Machine-learning estimates, not calculations

surrogate HSE06 hybrid DFT run on α-Al2O3 [R-3c], Be on Al's site next to Sn on Al's site finished: complex binding energy for (Be_Al-Sn_Al)⁰ formed from Be_Al⁻¹ + Sn_Al⁺¹ (> 0 is attractive) = 0.77 eV
ML-predicted HSE06 hybrid DFT run on SnO2 [P42/mnm], Co migration by the interstitial mechanism, rutile, charge +1 finished: migration barrier = 0.44 eV
surrogate r2SCAN meta-GGA run on bcc Mo, vacancy-assisted diffusion of substitutional Na on Mo sites finished: migration barrier = 1.52 eV
ML-estimated HSE06 hybrid DFT run on 4H-SiC, Y–Te defect pair (Y_C–Te_C) (remark: shallow levels aren't counted) finished: (+3/+2) defect level below the bottom of the conduction band = 2.33 eV